# Properties predicted by machine learning for possibly hypothetical materials

Within ML-r²SCAN, SnIn6Mg5Se9S6 (space group P31m, no. 157) is found to have an optical dielectric constant calculated with r2SCAN of 6.87. Within ML-r²SCAN, Au3P11 (space group Cm, no. 8) is found to have a high-frequency dielectric constant of 13.8. SrTcF6 (space group R-3) was studied in ML-HSE06, where its high-frequency dielectric constant equals 2.16. AlIn3Sb2As2 (space group C2, no. 5) was studied in ML-r²SCAN, where its optical dielectric constant calculated with r2SCAN equals 12.7. Within ML-r²SCAN and r²SCAN+rVV10, C14H26Cu2N4O10 (space group P-1) is found to have a high-frequency dielectric constant of 2.77. Li2O (space group P21/m, no. 11) was studied in ML-HSE06, where its high-frequency dielectric constant equals 2.73. Within ML-r²SCAN and r²SCAN+rVV10, Hg2Mg2Te3S (space group I-42d, no. 122) is found to have a high-frequency dielectric constant of 7.39. Within ML-r²SCAN, SnSrSO6 (space group P312, no. 149) is found to have an optical dielectric constant calculated with r2SCAN of 3.11.